Estimated by a model fitted to DFT

According to surrogate HSE06, diffusion of carbon-site tin via carbon vacancies in 3C-SiC (net charge 0) has a migration barrier of 5.49 eV.
According to ML-predicted r²SCAN, ruthenium diffusing interstitially in monoclinic HfO2 (net charge 0) has a migration barrier of 2.62 eV.
At the ML-estimated r²SCAN level, diffusion of zirconium-site germanium via zirconium vacancies in tetragonal ZrO2 (net charge -4) shows a migration barrier of 2.83 eV.
According to estimated HSE06, diffusion of zinc-site arsenic via zinc vacancies in ZnTe (singly positive) has a migration barrier of 1.98 eV.